Surrogate-model predictions

- zincite (ZnO), V_O defect next to the Be_Zn substitutional defect: ML-predicted HSE06 binding energy for E_F pinned at mid-gap 0.64 eV
- rutile SnO2, Cu on Sn's site next to Zn on Sn's site: surrogate HSE06 binding energy of the pair in charge state +1 1.25 eV